Predictions of a model fitted to DFT for known or invented materials (not calculations).

With ML-r2SCAN meta-GGA, we obtain for YAl16ZnFe5 [P2_1] an elastic stiffness C11 of 229 GPa. Calculations on Sr3P4 [Fdd2] (at a temperature of 300 K) with ML-r²SCAN+rVV10 yield an ω at 90% κ_ph accumulation of 90 1/cm. With ML-r2SCAN meta-GGA, we obtain for Zr2O(SbO4)2 [C2/m] (at a temperature of 300 K) a κ_lat (grain size 100 nm) of 5 W/mK. With ML-r2SCAN meta-GGA, we obtain for Ta3ReIr3Ru4Rh3 [P3m1] a degree of transport spin polarisation of 1 %. With ML-r2SCAN meta-GGA, we obtain for HgTeSe2 [P4_2/mmc] a solar absorptance of an opaque sample of 51 %. With ML-r²SCAN+rVV10, we obtain for BaHfO(SO3)2 [C2] a magnetization M of 0.00 Bohr magnetons per atom. Calculations on C3H4GaO5 [Pc] with ML-HSE06 hybrid DFT yield a predicted direct band gap of 6.6 eV. Calculations on Y2FeC2 [C2/m] with ML-r2SCAN meta-GGA yield a N(E_F) of 0.32 per eV per atom.